Estimated by a model fitted to DFT

According to ML-predicted r²SCAN+rVV10, a film of Bi2MgO6(100) on MgCN2(01-12) has a work of separation of 1.41 J/m².
According to ML-predicted r²SCAN+rVV10, a film of Gd2BiO2(103) on RbTmS2(10-14) (remark: this method failed a lab check: work of separation) has a work of separation of 1.2 J/m².
At the ML-predicted r²SCAN+rVV10 level, a film of ZrSi(001) on GdTaO4(010) (remark: this method failed a lab check: work of separation) shows a work of separation of 1.46 J/m².
According to ML-predicted r²SCAN+rVV10, a film of MnO2(100) on cubic GeTe(100) has a work of separation of 0.9 J/m².
According to ML-predicted r²SCAN+rVV10, Pm-3m NdCd(111) on Pm-3m TbMg(111) has a work of separation of 2.41 J/m².
At the ML-predicted r²SCAN+rVV10 level, Cu(001) on VSi2(0001) (C40 structure) (remark: this method has passed no lab check, and failed one on pairs that react) shows a work of separation of 3.36 J/m².
According to ML-predicted r²SCAN+rVV10, a film of Co2FeAl(100) on TaRu(101) has a work of separation of 4.65 J/m².
According to ML-predicted r²SCAN+rVV10, a film of ScRh3(111) on KBr(100) (remark: this method failed a lab check: work of separation) has a work of separation of 0.61 J/m².
At the ML-predicted r²SCAN+rVV10 level, a film of ThNi2(10-10) on MgTe(10-10) (remark: this method failed a lab check: work of separation) shows a work of separation of 1.58 J/m².
According to ML-predicted r²SCAN+rVV10, a film of Pd(100) on Tc(0001) has a work of separation of 4.63 J/m².
According to ML-predicted r²SCAN+rVV10, a film of cubic TaN(100) on LaGaO3(100) (remark: this method failed a lab check: work of separation) has a work of separation of 2.03 J/m².
At the ML-predicted r²SCAN+rVV10 level, a film of MgCu2(111) on cubic ZrO2(111) (remark: this method failed a lab check: work of separation) shows a work of separation of 1.05 J/m².
At the ML-predicted r²SCAN+rVV10 level, a film of FeAl6(001) on TaSe3(001) shows a work of separation of 1.31 J/m².
According to ML-predicted r²SCAN+rVV10, a film of InAs(110) on RbHoS2(10-14) has a work of separation of 0.47 J/m².
According to ML-predicted r²SCAN+rVV10, a film of MoP(10-11) on Li(111) has a work of separation of 2.55 J/m².
According to ML-predicted r²SCAN+rVV10, a film of hexagonal ZnS(10-10) on Cu2ZnSiS4(010) has a work of separation of 0.6 J/m².